ZrRu (110) contact to lanthanum copper oxysulfide (001)
functional: ML-r2SCAN+rVV10 with HSE06 band edges
remark: this method failed a lab check
electron barrier: 1.5 eV

Im-3m Nb(100) on Pnma SrIn2O4(001)
functional: ML-r2SCAN+rVV10 with HSE06 band edges
remark: this method failed a lab check
electron barrier: -0.1 eV

trinickel silicide (100) contact to tetragonal zirconia (001)
functional: ML-r2SCAN+rVV10 with HSE06 band edges
remark: this method failed a lab check
electron barrier: 1.4 eV

ScPt₃ (100) contact to cubic carbon (111), fit 2
functional: ML-r2SCAN+rVV10 with HSE06 band edges
remark: this method failed a lab check
electron barrier: 4.4 eV